Compound & Symmetry & System & Theory & Remark & Result \\
\hline
LaF₃ (lanthanum fluoride) & P-1 & - & ML-r²SCAN & without LO-TO splitting & maximum zone-center phonon frequency (no LO-TO splitting) 438 cm-1 \\
film of R-3m MgCN₂(01-12) on R-3 CaPdF₆(01-12) & - & - & ML-r²SCAN+rVV10 with HSE06 band edges & - & valence band offset of the film with respect to the substrate 3.06 eV \\
ZrMo₂O₈ (zirconium molybdate) & P-3m1 & (0001) slab & ML-r²SCAN & - & E_vac − E_VBM 9.27 eV \\
non-crystalline WZrBON (20 at.% W, 7.9 at.% Zr, 3.8 at.% B, 41.6 at.% O and 26.6 at.% N) & - & - & ML-r²SCAN+rVV10 & a learned potential made the glass & elastic modulus 100 GPa \\